compound & symmetry & system & functional & remark & result \\
\hline
hexagonal PdTe (10-10) deposited on orthorhombic Sr2SnS4 (010) & - & - & ML-r²SCAN+rVV10 & this method failed a lab check & work of separation 0.46 J/m² \\
orthorhombic Sn6Cu2Tl4Mg3Sr5 & Imm2, orthorhombic & - & ML-r2SCAN & without LO-TO splitting & highest zone-center phonon frequency 235 cm⁻¹ \\
triclinic Sn2Ag5HoSe2S6 & P1, triclinic & - & ML-HSE06 with spin–orbit coupling & - & hole mass 0.93 m_e \\
rhombohedral ZnCoNi6 & R3, rhombohedral & - & ML-r2SCAN & - & predicted band gap 0.00 eV \\
a-TaSi (atomic ratio Ta:Si = 83:17, mass density 2.656 g cm⁻³) & - & - & ML-r²SCAN+rVV10 & a learned potential made the glass & formation energy 0.18 eV/atom \\
cubic Cu3Au (100) on hexagonal CdSe (11-20) & - & - & ML-r²SCAN+rVV10 with HSE06 band edges & this method failed a lab check & electron barrier -0.07 eV \\
tetragonal Au5HfMg4 & P4/mmm, tetragonal & - & ML-r2SCAN & - & bulk modulus 102 GPa \\
4H-SiC channel with a BaGeO3 dielectric & - & - & ML-r²SCAN with hybrid band edges & a learned potential made the glass; this method failed a lab check & electron barrier 0.22 eV \\
tetragonal TiHf2N3 & I4/mmm, tetragonal & - & ML-r2SCAN & - & resistivity at 300 K 24.9 μΩ cm \\
Mn14SnIr & Cmmm & - & ML-r2SCAN & - & predicted band gap 0.00 eV \\
KNbO3/Pb0.5Sr0.5TiO3 heterojunction on CaHfO3(001) & - & - & an ML model of a dielectric-dependent hybrid with spin–orbit coupling & this method failed a lab check & electron barrier from the first layer into the second 0.55 eV \\
amorphous SiO2/HfO2 with a mixed-oxide dipole layer (75% Nb, 25% Pr) & - & - & ML-r2SCAN & a learned potential made the glass; this method failed a lab check; the HfO2 is largely crystalline & threshold shift -0.256 V \\
Rb2CaCeS4 & P2/m & Ba on Rb's site, in the growth that favours it most & ML-r²SCAN+rVV10 with HSE06 band edges & further charges may be stable & formation energy with Fermi level in mid gap -0.43 eV \\
rhombohedral NbGdPbBaO6(0001) & R3, rhombohedral & - & ML-r2SCAN & - & surface energy 0.76 J/m² \\
orthorhombic Ga3PdCo2 & Fmmm, orthorhombic & - & ML-r2SCAN & - & plasma frequency 4.07 eV \\
Zn(0001) on HfO2(100) (polar orthorhombic hafnia structure) & - & - & ML-r²SCAN+rVV10 with HSE06 band edges & - & electron barrier 1.45 eV \\